Approximate values from a learned model for known or invented materials.

Crystal	Functional	Remark	Valence band offset (first layer relative to the second layer) [eV]
SrHf0.5Ti0.5O3/PbTiO3, (001) orientation, at the in-plane lattice constant of PbTiO3	an ML model of a dielectric-dependent hybrid + SOC	this method failed a lab check	-1.33